A fitted model's guesses for possibly hypothetical materials (not simulated directly)

According to ML-r2SCAN+rVV10, Ag1 Br25 Mn1 Pu6 Tl6 in Cmmm, no. 65 has a predicted band gap of 0.53 eV.
According to ML-r2SCANh, Bi1 Ga1 O7 Pu2 in C2/c, no. 15 has an electronic permittivity of 5.12.
At the ML-r2SCAN+rVV10 level, Cd1 Cu1 Ga1 S3 in Cc, no. 9 shows an electron effective mass of 0.163 electron masses.
At the ML-r²SCAN level, a-Si0.69Sr0.31O1.01N0.454 (remark: a learned potential made the glass) shows a static dielectric constant of 8.7.
According to ML-HSE06 + SOC, an In0.25Al0.125Ga0.625As/Ga0.25Al0.75As heterostructure, strained to GaAs (001) (remark: this method failed a lab check) has a hole barrier from the first layer into the second of 0.46 eV.
At the ML-r2SCAN with HSE06's shift level, amorphous 74SnO2·14SrO·12WO3 (remark: a learned potential made the glass; this method failed a lab check) shows a predicted Tauc gap of 3.20 eV.
At the ML-RPBE level, Cu8 Pt2 Rh1(100) surface in C2/m, no. 12 shows an adsorption energy of H by RPBE of -0.31 eV.
According to ML-r²SCAN, a neutral Mo-site vacancy in Co7 Mo1 in Fmmm, no. 69 (in the molybdenum-rich limit) has a formation energy of 1.52 eV.
At the ML-r²SCAN level, Ge2 K4 O7 Pd1 in P-1, no. 2 shows an electron effective mass of 3.8 electron masses.
At the ML-r2SCAN+D4 level, Cd1 O9 Sr3 Ta2 in C2, no. 5 shows a bulk modulus of 136 GPa.
According to ML-r2SCAN+rVV10 with HSE06 band edges, cubic RbF (100) on top of orthorhombic CaZrO3 (001) has a valence offset (film less substrate) of -2.93 eV.
At the ML-r²SCAN level, Pt1 Ti2(110) surface in I4/mmm, no. 139 shows an adsorption energy of O by r2SCAN of -3.00 eV.
According to ML-r²SCAN, N1 Nd2 in R-3m, no. 166 (remark: 4f levels left out) has a predicted band gap of 0.00 eV.
At the ML-r2SCAN+rVV10 with HSE06 band edges level, a hexagonal Cr2AlC (0001)/YGa3N4 (010) (Cm) [wurtzite (11-20)] Schottky contact (remark: this method failed a lab check) shows an electron barrier of 0.54 eV.
According to ML-HSE06 + SOC, In0.1875Ga0.8125As/InAs0.5P0.5 on InAs0.5P0.5(110) (remark: this method failed a lab check) has an electron barrier from the first layer into the second of 0.24 eV.
According to ML-r2SCAN with HSE06's shift, a-Sb20Te42Se38 (remark: a learned potential made the glass; this method failed a lab check) has a predicted Tauc gap of 0.73 eV.
At the ML-r2SCAN+rVV10 level, tetragonal BaO2 (001)/cubic ZnSe (110) (remark: this method failed a lab check) shows a work of separation of 0.33 J/m².
At the ML-r2SCAN with HSE06's shift level, amorphous Sb71Si19Te10 (remark: a learned potential made the glass; this method failed a lab check) shows a predicted Tauc gap of 0.27 eV.
At the ML-r²SCAN level, Ag1 Ba1 F6 Ga1 in P3, no. 143 shows a static dielectric constant of 11.0.
At the ML-HSE level, N8 Nb1 Zr7 in C2, no. 5 shows a predicted band gap of 0.00 eV.
According to ML-r2SCAN+rVV10, GeC2N6H12F6 in C2/m, no. 12 (remark: without LO-TO splitting) has a highest zone-center phonon of 3751 cm⁻¹.
At the ML-HSE06 + SOC level, a Ga0.875Al0.125As/Al0.1875In0.8125As heterostructure, strained to In0.0625Al0.375Ga0.5625As (001) (remark: this method failed a lab check) shows an electron barrier from the first layer into the second of -0.38 eV.
According to ML-r2SCAN+U, O3 V1 Zr1 in R-3, no. 148 has an electron effective mass of 4.6 electron masses.
At the ML-r²SCAN level, In2 Mg1(0001) surface in P-3m1, no. 164 shows a work function of 3.90 eV.